Machine-learning estimates, not calculations

{"formula": "Fm-3m NiSi2(111) on P63/mmc Ti(0001)", "xc": "estimated r2SCAN+rVV10", "work of separation [J/m^2]": 3.91}
{"formula": "AgScSe₂(101̄0)/Rb₂Se₃(110)", "xc": "estimated r2SCAN+rVV10", "work of separation [J/m^2]": 0.54}